# Properties predicted by machine learning for materials that may not exist (not simulated directly)

We ran ML-r2SCAN+rVV10 on Cs$_{3}$AlBr$_{6}$ (P4$_{2}$/m, #84) and found that its hole DOS mass m$_{dh}$ is 8.5 m0.
When TlMoF$_{4}$ (P2$_{1}$, #4) is calculated with ML-r2SCAN+U, the density of states effective mass for electrons is 1.18 m0.
We ran ML-r2SCAN meta-GGA on Zr$_{4}$CNSe$_{2}$ (P$\bar{3}$m1, #164) and found that its hyperbolic bandwidth is 0.000 eV.
When Fe$_{4}$Co$_{3}$Ni$_{2}$Ge$_{12}$ (R3m, #160) is calculated with ML-r2SCAN meta-GGA, the DOS at the Fermi level (SOC included) is 0.366 per eV per atom.